These calculated values have been blurred a little, so none is exact

With approximate HSE06, we obtain for the Ca_Y substitutional defect immediately neighbouring the Si-on-Y substitution in bixbyite Y2O3 a CBM-referenced depth of ε(0/-2) of 0.8 eV.